Machine-learning estimates, not calculations

## cubic NiMnSb(100)/α-CaF2(110)
ML-estimated r2SCAN+rVV10 results
remark: this method failed a lab check: work of separation
work of interfacial separation: 0.74 J/m^2

## cubic LaSe(100)/tetragonal BaZrN2(001)
ML-estimated r2SCAN+rVV10 results
remark: this method failed a lab check: work of separation
work of interfacial separation: 1.21 J/m^2